trisodium niobate (Na3NbO4) (I-43m, No. 217), Na vacancy migration, ion charge: 1, path: the easiest
functional: ML-r²SCAN on a learned potential's paths
migration barrier: 0.48 eV

amorphous SiO2/HfO2 stack with an oxide layer whose cations are 50% cerium and 50% vanadium
functional: ML-DFT-r2SCAN
remark: a learned potential made the glass; this method failed a lab check; the HfO2 is largely crystalline
threshold shift: -0.439 V